Output of a DFT surrogate for possibly hypothetical materials (not calculations).

## Ba₂BN₂F (space group R3̄m)
ML-r2SCAN meta-GGA results
cohesive energy: 5.42 eV/atom

## Ba₂Bi₂S₂Se₃ (space group C2/m)
ML-r2SCAN meta-GGA results
reflectance below the gap: 0.243

## RbF(100)/Mg₂Si(110) interface
ML-r²SCAN+rVV10 results
interface dipole: -3.18 eV

## Co₂VO₃(PO₄) (space group Cm)
ML-r²SCAN+U and HSE06 results
largest shear d: 30.2 pC/N